ML-HSE06 + spin-orbit coupling gives the interface of Al0.1875Ga0.8125As with Al0.3125Ga0.6875As, (110) orientation, at the in-plane lattice constant of GaP (remark: this method failed a lab check) an Ec(second layer) - Ec(first layer) of -0.03 eV.
ML-r²SCAN gives the (01-12) face of Ca3Pt7Ti2 (R-3m, No. 166) a surface formation energy of 1.43 J/m².
ML-r²SCAN predicts that crystalline Tc on amorphous HfO2 (remark: a learned potential made the glass; this method failed a lab check) has an eWF of 4.27 eV.
ML-r²SCAN gives amorphous Sc56Hf44 oxide (remark: a learned potential made the glass) a total dielectric constant (electronic + ionic) of 20.1.
ML-r²SCAN gives Ca4Pt3Ge (R-3m) an E_f of -0.85 eV atom⁻¹.
ML-r²SCAN predicts that MgCuAg3Pt4 (P2/m, No. 10) has an E_f of -0.26 eV atom⁻¹.
ML-r²SCAN gives YZrCu2 (P21/m) a plasma energy of 2.64 eV.
ML-r2SCAN+rVV10 gives KNa2ErBr6 (Cm, No. 8) (remark: without LO-TO splitting) a top zone-centre optical mode of 199 cm⁻¹.
ML-HSE06 + spin-orbit coupling predicts that the interface of Cd0.75Zn0.25Se with CdS0.6875Te0.3125, (001) orientation, at the in-plane lattice constant of InP (remark: this method failed a lab check) has an Ev(first layer) - Ev(second layer) of -0.31 eV.
ML-r2SCAN+rVV10 predicts that the (110) face of NdPtMg3 (I4mm, No. 107) has a surface formation energy of 1.09 J/m².
ML-r²SCAN gives SrCuSe2O7 (Ama2, No. 40) (remark: without LO-TO splitting) a top zone-centre optical mode of 895 cm⁻¹.
ML-r²SCAN predicts that Ra2ZnAl6O12 (P-1) has an ε∞ of 2.90.
ML-r²SCAN predicts that largely disordered LuPt on amorphous HfO2 (remark: a learned potential made the glass) has an ideal work of separation with unrelaxed surfaces of 3.79 J/m².
ML-r²SCAN predicts that a neutral vacant oxygen site (Va_O) in bismuth orthophosphate (BiPO4) (I4_1/a, No. 88) (O-rich) has a formation energy E_f of 4.49 eV.
an ML model of the study of a defect (r2SCAN, against HSE06's band edges) gives Ti on Al's site in In2AlP3 (I-4m2) (remark: further charges may be stable) an E_form (mid-gap Fermi level, growth conditions favoring the defect) of 1.54 eV.
ML-r²SCAN gives CaBiZnVO6 (P2_1/m, No. 11) a predicted bandgap energy of 3.34 eV.
ML-r²SCAN predicts that Si9B4As3Ir4Pd13 (P3, No. 143) has a predicted bandgap energy of 0.00 eV.
ML-r²SCAN gives Sr6AlRu2O12 (C2/m) (remark: without LO-TO splitting) a top zone-centre optical mode of 788 cm⁻¹.
ML-r2SCAN+rVV10 predicts that Ca5P3O12F(0001) on top of RuAs2(010) (remark: this method failed a lab check) has a separation work of 0.40 J/m².
ML-RPBE predicts that the (114) surface of Er2Mn5Ga2Tc2Rh5 (I4/mmm) has a RPBE adsorption energy of O of -1.32 eV.
ML-r2SCAN with HSE06 band edges predicts that antimony-site iron (Fe_Sb) in ordered GaSb0.125As0.875 (F-43m, No. 216) (in the growth that favours it most) (remark: further charges may be stable) has a formation energy ΔEf with the Fermi level at the center of the bandgap of 1.14 eV.
ML-r²SCAN predicts that RbKSe2O7 (P-1, No. 2) has an ion-clamped dielectric constant (r²SCAN) of 2.44.
ML-r²SCAN gives MnVGa4FeCo (I4/m, No. 87) a plasma energy of 2.52 eV.
ML-r2SCAN+U gives the (01-1) face of CaTa4VO12 (P1, No. 1) an ionisation energy of 4.69 eV.